Rough figures, taken from calculations and perturbed at random

Formula  Symmetry  Case  Functional  Remark  Result
wurtzite BeO  P63mc  Li on Be's site next to a vacancy of Be  approximate DFT-HSE06  Li_Be–v_Be can rearrange into a lower defect  (0/−) level relative to the valence band maximum 1.98 eV
sapphire (aluminum oxide)  -  chlorine on the oxygen site complexed with chlorine on the oxygen site  approximate DFT-HSE06  at or just beyond a band edge in HSE06  (0/−) level relative to the valence band maximum 8.28 eV
ordered Hf0.5Zr0.5O2  Pc, no. 7  carbon on the oxygen site complexed with yttrium on the zirconium site, ordered alloy  approximate DFT-HSE06  -  (2−/3−) level relative to the valence band maximum 3.44 eV